1. InAlAs (In fraction 0.125)/GeSn (Sn fraction 0.03125) heterojunction on In0.048Ga0.952As(001): ML-HSE06 + SOC estimated band gap Eg of the first layer 1.89 eV
2. F8RaY2 (P4/mmm): ML-r2SCAN + SOC coefficient α of the SOC-induced valence-band spin splitting 0.0000 eV Å
3. Ba2Bi4Cd3 (Cmce): ML-r2SCAN+rVV10 Young's modulus of elasticity 50 GPa
4. GaNiRuSi (F-43m): ML-r²SCAN solar absorptance αs (opaque) 45.5 %
5. LiPaS4Tl2 (P2): ML-r2SCAN+rVV10 density of states effective mass for electrons 9.0 mₑ
6. GaIn15Mg24N32 (P1): ML-r2SCANh estimated Eg (with SOC) 1.98 eV
7. BBiLi2S4 (Pmn21): ML-r²SCAN density of states effective mass for electrons 1.19 mₑ
8. CuGeLu3Se7 (R32): ML-r²SCAN phonon free energy Fph(1000 K) -463 meV per atom
9. nickel molybdate (NiMoO4) (P2/c): ML-r2SCAN+U ω_max 890 cm-1
10. Al12BrGd2N18TiY3 (P-1): ML-r2SCAN shifted to the HSE06 gap refractive index nc at 589 nm 2.25
11. Bi2TeSCl2 (Pmmn): ML-r2SCAN+rVV10 phonon free energy Fph(298 K) -53 meV per atom
12. AlVSi6Ge3Pd22 (P-62m): ML-r²SCAN unscreened intraband plasma energy 2.70 eV
13. N-terminated Ti3AlN (001) (antiperovskite type)–In (101) interface: ML-r2SCAN+rVV10 (remark: this method failed a lab check) Wad (capped at 2γ_metal) 1.02 J/m²
14. Ag2As2MgS6 (C2/c): ML-r2SCAN+rVV10 Debye temperature from the mean phonon frequency 383 K
15. Sc2ZnNi (P21/m): ML-r²SCAN Curie-Weiss temperature θCW 31 K
16. Se2SnY3 (Immm): ML-r²SCAN elastic stiffness C33 138 GPa
17. hexagonal Os (0001)/orthorhombic InI (010) stack: ML-r2SCAN+rVV10 minimum distance across the interface d_min 2.73 Å
18. Ta3V3Ge2 (Pmm2): ML-r²SCAN volume per atom 15.3 Å^3/atom
19. Sr3Ga2Sn9Rh3 (I-4m2): ML-r²SCAN small-sphere absorption in water over the 400–700 nm range 15.2 μm²/μm³
20. F6LiMgNaSr (Pc): ML-r²SCAN estimated derivative of the band gap with respect to ln V -6.95 eV
21. H18C10SN5ClO6 (P-1): ML-r2SCAN and r2SCAN+rVV10 R (below Eg) 0.0662
22. Be2K2O11Sn3Zn2 (Imma): ML-r2SCAN shifted to the HSE06 gap refractive index at 589 nm 1.86
23. Cu4Sb2S5 (R-3m): ML-r²SCAN lowest-energy plasmon 18.5 eV
24. H4O4P2Ra (Ccce): ML-r2SCAN + SOC VB spin splitting 0.00 meV